Calculated results with some random noise added

cubic cadmium telluride (CdTe) [F-43m, No. 216], palladium diffusing interstitially, zinc-blende, q = 0; approximate r2SCAN meta-GGA; migration barrier for 3D percolation 0.17 eV
Ni [Fm-3m], Cr migration by the vacancy mechanism, fcc, on Ni's site, paired with a vacancy of Ni; approximate r2SCAN meta-GGA; migration barrier for 3D percolation 1.25 eV
hexagonal tungsten diselenide (WSe2) [P63/mmc, No. 194], beryllium diffusing interstitially, bulk 2H, q = +2; approximate r2SCAN meta-GGA; ΔE_m for migration in the (0 0 1) plane 0.52 eV
tetragonal ordered In0.5Ga0.5As [P-4m2, No. 115], bromine diffusing interstitially, ordered zinc-blende, q = -1; approximate HSE06 hybrid DFT; ΔE_m for migration in the (0 0 1) plane 1.01 eV
cubic calcium fluoride (CaF2) [Fm-3m, No. 225], helium diffusing interstitially, fluorite-type, q = 0; approximate HSE06 hybrid DFT; migration barrier for 3D percolation 1.25 eV
cubic gallium arsenide (GaAs) [F-43m, No. 216], germanium diffusing interstitially, zinc-blende, q = 0; approximate HSE06 hybrid DFT; migration barrier for 3D percolation 0.77 eV
SnO [P4/nmm], Ge migration by the interstitial mechanism, tetragonal, charge +2; approximate r2SCAN meta-GGA; ΔE_m for migration in the (0 0 1) plane 0.55 eV
cubic scandia (Sc2O3) [Ia-3, No. 206], nitrogen–vacancy pair moving on the oxygen sublattice, bixbyite, q = +1; approximate HSE06 hybrid DFT; migration barrier for 3D percolation 1.28 eV
cubic gallium phosphide (GaP) [F-43m, No. 216], titanium diffusing interstitially, zinc-blende, q = +1, unpaired electrons: 3; approximate r2SCAN meta-GGA; migration barrier for 3D percolation 1.65 eV
Al2O3 [C2/m], Ca migration by the interstitial mechanism, θ-phase, charge +2; approximate r2SCAN meta-GGA; migration energy along [0 1 0] 1.19 eV
tetragonal hafnium silicate (HfSiO4) [I41/amd, No. 141], iron diffusing interstitially, zircon-type, q = +3, unpaired electrons: 5; approximate r2SCAN meta-GGA; migration energy along [0 0 1] 0.22 eV
Cu2O [Pn-3m], Al migration by the interstitial mechanism, cuprite, charge +3; approximate r2SCAN meta-GGA (remark: r2SCAN's barrier changed by +0.39 eV from the smaller supercell to the larger, so it may not be converged in the cell's size; The lowest form's or the saddle's largest moves, in the smaller cell and then in HSE06, add up to over 0.8 Å, so HSE06's value is less sure); migration barrier for 3D percolation 1.5 eV
tetragonal germania (GeO2) [P42/mnm, No. 136], sodium diffusing interstitially, rutile, q = +1; approximate r2SCAN meta-GGA; migration energy along [0 0 1] 0.51 eV
monoclinic zirconium dioxide (ZrO2) [P21/c, No. 14], fluorine–vacancy pair moving on the oxygen sublattice, monoclinic, q = +1; approximate r2SCAN meta-GGA; ΔE_m for migration in the (1 0 0) plane 1.92 eV
monoclinic hafnia (HfO2) [P21/c, No. 14], sulfur diffusing interstitially, monoclinic, q = -2; approximate r2SCAN meta-GGA (remark: r2SCAN's barrier changed by +0.62 eV from the smaller supercell to the larger, so it may not be converged in the cell's size; The r2SCAN search in 240 sites also met a path whose top is at only about 1.2 eV); ΔE_m for migration in the (1 0 0) plane 1.74 eV
hexagonal beryllium oxide (BeO) [P63mc, No. 186], gallium diffusing interstitially, wurtzite, q = +3; approximate r2SCAN meta-GGA; ΔE_m for migration in the (0 0 1) plane 2.51 eV
YF3 [Pnma], Zn migration by the interstitial mechanism, orthorhombic, charge +2; approximate HSE06 hybrid DFT; migration energy along [0 1 0] 1.66 eV
cubic indium(III) oxide (In2O3) [Ia-3, No. 206], beryllium diffusing interstitially, bixbyite, q = +2; approximate HSE06 hybrid DFT; migration barrier for 3D percolation 2.53 eV
cubic boron nitride (BN) [F-43m, No. 216], chromium diffusing interstitially, zinc-blende, q = +2, unpaired electrons: 2; approximate r2SCAN meta-GGA; migration barrier for 3D percolation 2.15 eV
cubic aluminum arsenide (AlAs) [F-43m, No. 216], beryllium–vacancy pair moving on the aluminum sublattice, zinc-blende, q = -4; approximate r2SCAN meta-GGA (remark: The guest and the vacancy have formal charges of one sign, so they may repel, and be kept together only by the definition); migration barrier for 3D percolation 1.87 eV
ZnO [P63mc], Pd migration by the interstitial mechanism, wurtzite, charge 0; approximate r2SCAN meta-GGA; migration barrier for 3D percolation 0.89 eV
cubic tungsten (W) [Im-3m, No. 229], germanium–vacancy pair moving on the tungsten sublattice, bcc; approximate r2SCAN meta-GGA; migration barrier for 3D percolation 2.54 eV
Si3N4 [P63/m], In migration by the interstitial mechanism, β-phase, charge +1; approximate r2SCAN meta-GGA; migration energy along [0 0 1] 0.12 eV
BAs [F-43m], O migration by the interstitial mechanism, zinc-blende, charge 0; approximate HSE06 hybrid DFT; migration barrier for 3D percolation 2.42 eV
monoclinic gallium(III) oxide (Ga2O3) [C2/m, No. 12], hafnium–vacancy pair moving on the gallium sublattice, β-phase, q = -2; approximate r2SCAN meta-GGA (remark: r2SCAN's barrier changed by -0.35 eV from the smaller supercell to the larger, so it may not be converged in the cell's size); migration energy along [0 1 0] 2.5 eV
tetragonal STO (SrTiO3) [I4/mcm, No. 140], arsenic diffusing interstitially, tetragonal, q = +5; approximate r2SCAN meta-GGA; migration barrier for 3D percolation 1.82 eV
cubic silicon carbide (SiC) [F-43m, No. 216], nitrogen–vacancy pair moving on the silicon sublattice, 3C, q = +1, unpaired electrons: 2; approximate HSE06 hybrid DFT (remark: In r2SCAN a form with the empty site further from the guest, or the host further rearranged, lies up to 0.4 eV below the lowest compact form; In r2SCAN the search met a form with two or more host atoms on other elements' sites, 6.0 eV under the path's top; The r2SCAN search in 128 sites also met a path whose top is at only about 4.5 eV); migration barrier for 3D percolation 5.89 eV
hexagonal aluminum nitride (AlN) [P63mc, No. 186], gallium diffusing interstitially, wurtzite, q = +3; approximate r2SCAN meta-GGA; ΔE_m for migration in the (0 0 1) plane 0.83 eV
cubic carbon (C) [Fd-3m, No. 227], nitrogen–vacancy pair moving on the carbon sublattice, diamond-cubic, q = -1, unpaired electrons: 2; approximate r2SCAN meta-GGA (remark: If the spin changes on the way, to 0 unpaired electrons, the barrier in r2SCAN could be as low as 5.76 eV; If the spin changes on the way, to 0 unpaired electrons, the barrier in HSE06 could be as low as 6.05 eV, or lower if opposite spins part); migration barrier for 3D percolation 6.63 eV
orthorhombic nickel monosilicide (NiSi) [Pnma, No. 62], arsenic–vacancy pair moving on the silicon sublattice, orthorhombic; approximate r2SCAN meta-GGA; migration energy along [0 1 0] 1.74 eV
cubic indium phosphide (InP) [F-43m, No. 216], boron diffusing interstitially, zinc-blende, q = +1; approximate r2SCAN meta-GGA; migration barrier for 3D percolation 1.07 eV
MgO [Fm-3m], H migration by the interstitial mechanism, rock-salt, charge +1; approximate HSE06 hybrid DFT; migration barrier for 3D percolation 0.21 eV